Surrogate-model predictions

Nb(110) [Im-3m]/Cu15Si4(110) [I-43d] / ML-predicted r2SCAN+rVV10 / work of separation (WoS) 3.88 J m⁻²